Surrogate-model predictions for known or invented materials:

With ML-HSE06 hybrid DFT, we obtain for the (010) surface of orthorhombic silver metagermanate (Ag₂GeO₃) (P2₁2₁2₁) (from the bulk band edges) an ionization potential (IP) of 6.70 eV.
Calculations on the (01-12) surface of MoO3 (R-3c) (from the bulk band edges) with ML-HSE06 hybrid DFT yield an ionization potential (IP) of 9.14 eV.
Calculations on the tetragonal Ba₄GeAs₄ (211) surface (P4₂/nmc) (from the bulk band edges) with ML-r2SCAN+rVV10 yield an ionization potential (IP) of 3.02 eV.
With ML-r2SCAN meta-GGA, we obtain for the (101) surface of Ag2RaTiS4 (I-42m) (from the bulk band edges) an ionization potential (IP) of 4.50 eV.
Calculations on the orthorhombic Ag₂SiSeS₂ (010) surface (Cmc2₁) (from the bulk band edges) with ML-r2SCAN+rVV10 yield an ionization potential (IP) of 5.80 eV.
Calculations on the rhombohedral Sc₂Ga₂BN₅ (112̄6) surface (R3̄m) (from the bulk band edges) with ML-HSE06 hybrid DFT yield an ionization potential (IP) of 4.86 eV.
With ML-HSE06 hybrid DFT, we obtain for the (110) surface of monoclinic potassium erbium tungstate (KErW₂O₈) (C2/c) (from the bulk band edges) (remark: 4f levels left out) an ionization potential (IP) of 7.99 eV.
Calculations on the tetragonal GeOSe (100) surface (P4̄) (from the bulk band edges) with ML-r2SCAN meta-GGA yield an ionization potential (IP) of 7.03 eV.
Calculations on the (010) surface of orthorhombic germanium arsenide (GeAs) (Pbca) (from the bulk band edges) with ML-r2SCAN meta-GGA yield an ionization potential (IP) of 5.05 eV.
Calculations on the (103) surface of NdOBr (P4/nmm) (from the bulk band edges) with ML-HSE06 hybrid DFT (remark: 4f levels left out) yield an ionization potential (IP) of 6.98 eV.
With ML-r2SCAN meta-GGA, we obtain for the (11-20) surface of Sr2H3Br (P-3m1) (from the bulk band edges) an ionization potential (IP) of 3.80 eV.
With ML-HSE06 hybrid DFT, we obtain for the trigonal LaTiNbO₆ (0001) surface (P3) (from the bulk band edges) an ionization potential (IP) of 6.22 eV.
Calculations on the orthorhombic Be(OH)Br (100) surface (Pnma) (from the bulk band edges) with ML-r2SCAN meta-GGA yield an ionization potential (IP) of 7.31 eV.
With ML-HSE06 hybrid DFT, we obtain for the triclinic MgGeH₁₆C₁₀O₇ (012̄) surface (P1̄) (from the bulk band edges) an ionization potential (IP) of 6.87 eV.
With ML-r2SCAN meta-GGA, we obtain for the (001) surface of SnTa4O11 (P2/c) (from the bulk band edges) an ionization potential (IP) of 7.26 eV.
Calculations on the tetragonal Mg₄P₂O (100) surface (I4/mmm) (from the bulk band edges) with ML-HSE06 hybrid DFT yield an ionization potential (IP) of 4.63 eV.